Rough figures, taken from calculations and perturbed at random.

With exchange and correlation described by approximate DFT (r2SCAN), the interface segregation energy E_seg with respect to bulk Ge for In replacing Ge or Si at the interface between Ge and the Si(110) substrate (1.59×10¹⁴ per cm²) is about 0.0 eV.
Based on approximate DFT (r2SCAN), the interface segregation energy E_seg with respect to bulk Ge for substitutional Bi on Ge or Si sites at the Ge/Si₀.₂₅Ge₀.₇₅(001) interface (0.79×10¹⁴ per cm²) (remark: the alloy is an ordered stand-in) is estimated at 0.02 eV.
System: In_Ge or In_Si at the Si₀.₇₅Ge₀.₂₅/Si(110) interface (1.19×10¹⁴ per cm²) (remark: the alloy is an ordered stand-in); functional: approximate DFT (r2SCAN); interface segregation energy E_seg with respect to bulk Si: about -0.1 eV.
Result for the Si-on-Si₀.₇₅Ge₀.₂₅(001) heterojunction with Pb incorporated on an interfacial Ge or Si lattice site (0.83×10¹⁴ per cm²) (remark: the alloy is an ordered stand-in), approximate DFT (r2SCAN) level, segregation energy from bulk Si₀.₇₅Ge₀.₂₅: about -0.03 eV.
For the interface segregation energy E_seg with respect to bulk Ge for B replacing Ge or Si at the interface between Ge and the Si(001) substrate (0.84×10¹⁴ per cm²), the approximate DFT (r2SCAN) value is about 0.11 eV.
For Zn in place of Ge at the interface of GaAs on Ge(110) (1.46×10¹⁴ per cm²), the interface segregation energy E_seg with respect to bulk Ge at the approximate hybrid DFT (HSE06) level of theory is -0.20 eV.
With the approximate DFT (r2SCAN) functional, the segregation energy from bulk In₀.₅Ga₀.₅P for Ge in place of Al, Ga or In at the interface of In0.5Al0.5P on In0.5Ga0.5P(001) (1.55×10¹⁴ per cm²) works out to 0.0 eV.
Evaluating the interface segregation energy E_seg with respect to bulk Si for the Li interstitial at the interface between GaP and the Si(001) substrate (1.69×10¹⁴ per cm²) with approximate DFT (r2SCAN) gives about 0.1 eV.
The approximate DFT (r2SCAN) number for the segregation energy from bulk In₀.₂₅Ga₀.₇₅As of H_i at the In₀.₂₅Ga₀.₇₅As/GaAs(001) heterointerface (1.56×10¹⁴ per cm²) is about 0.1 eV.
Approximate DFT (r2SCAN) | the Si-on-Si₀.₇₅Ge₀.₂₅(001) heterojunction with Al incorporated on an interfacial Ge or Si lattice site (1.66×10¹⁴ per cm²) (remark: the alloy is an ordered stand-in) | segregation energy from bulk Si₀.₇₅Ge₀.₂₅ | about 0.0 eV
Going by approximate hybrid DFT (HSE06), the interface segregation energy E_seg with respect to bulk Si for the Si-on-Si₀.₇₅Ge₀.₂₅(001) heterojunction with N incorporated on an interfacial Ge or Si lattice site (1.66×10¹⁴ per cm²) (remark: another sort of site lies lower; the alloy is an ordered stand-in; a nearly equal site gives another shift) should be -0.17 eV.
With approximate DFT (r2SCAN), the segregation energy from bulk GaAs for C in place of As or P at the interface of In0.5Ga0.5P on GaAs(001) (0.78×10¹⁴ per cm²) is -0.02 eV.
For reference, the approximate DFT (r2SCAN) segregation energy from bulk Si₀.₅Ge₀.₅ for Bi_Ge or Bi_Si at the Si₀.₅Ge₀.₅/Si(110) interface (0.6×10¹⁴ per cm²) (remark: the alloy is an ordered stand-in) is 0.0 eV.
The short answer is that the approximate hybrid DFT (HSE06) segregation energy from bulk AlN for As in place of N at the interface of AlN on GaN(0001) (2.85×10¹⁴ per cm²) is -1.4 eV.
The table lists the approximate hybrid DFT (HSE06) segregation energy from bulk In₀.₅Ga₀.₅P for F_i at the In₀.₅Al₀.₅P/In₀.₅Ga₀.₅P(001) heterointerface (1.55×10¹⁴ per cm²) as -0.62 eV.
For the segregation energy from bulk GaAs for Si in place of Ga or In at the interface of In0.5Ga0.5P on GaAs(001) (1.56×10¹⁴ per cm²), the approximate DFT (r2SCAN) value is -0.11 eV.
[approximate DFT (r2SCAN)] The segregation energy from bulk Si₀.₇₅Ge₀.₂₅ for Mg in place of Ge or Si at the interface of Si0.75Ge0.25 on Si(110) (1.19×10¹⁴ per cm²) (remark: another sort of site lies lower; the alloy is an ordered stand-in) is -0.01 eV.
Approximate DFT (r2SCAN) puts the interface segregation energy E_seg with respect to bulk Si for Zn_Ge or Zn_Si at the Si₀.₅Ge₀.₅/Si(001) interface (1.69×10¹⁴ per cm²) (remark: the alloy is an ordered stand-in) at -0.43 eV.
